Surrogate-model predictions

Compound, Symmetry, System, Theory, Migration barrier [eV]
SnO2, P42/mnm, "Zr migration by the interstitial mechanism, rutile, charge +2", ML-predicted r2SCAN, 1.62
orthorhombic YF3, Pnma, "interstitial bromine (Br_i) diffusion, orthorhombic, charge state -1", ML-predicted r2SCAN, 0.77
hexagonal SiC, P63mc, "carbon-vacancy-assisted migration of carbon-site iodine, 4H, charge state -1", estimated r2SCAN, 4.22
ZnTe, -, "interstitial chromium (Cr_i) diffusion, charge state +2", estimated HSE06, 0.72